Estimates, from a fitted model

For each compound: ML-estimated highest Raman-active frequency [cm⁻¹]; ML-estimated formation enthalpy [eV/atom]; ML-estimated Debye temperature θ_D [K]
CrFeAs₀.₈₅Se₀.₁₅ = 336 -0.27 384
FeRh2O4 = 627 -1.14 388
Ag₃BiS₃ = 306 -0.21 134
Sc2Bi3Sb3P2 = 330 -0.47 174
NaP(GeO₃)₂ = 1097 -2.12 421
Fe₂TcO₅ = 802 -1.57 380
SmSr₂K₂B₆F₂₇ = 1062 -3.46 267
BaC₈ = 1537 -0.10 493
Ge₀.₉₃Sn₀.₀₇ (Fd3̄m) = 297 -0.01 339
Rb3HoAl3H15 = 1789 -0.31 303
Ta₃Cl₈ = 420 -1.44 190
Mn3Hf2Te6 = 208 -0.72 175
Sr₅CaCo₂O₈F₂ = 694 -2.85 389
CsNd₂Cl₅ (P2₁/c) = 263 -2.41 179
Zr4C = 538 -0.48 336
Na₀.₉₈Rb₀.₀₂Br = 143 -1.88 216
CsCu₂Se₃ = 238 -0.56 169
CaTi2N2O2 = 780 -2.45 648
NdCr3(AlO3)4 = 800 -3.09 754
C16H8Br2Na2O2 = 3189 -0.17 249
KSr₂ClO₆ = 925 -1.81 343
Mn₃CrO₉ = 868 -1.81 449
Cd₃SnSeS₄ = 344 -0.67 203
RbTa₃(PbO₆)₂ = 884 -2.33 314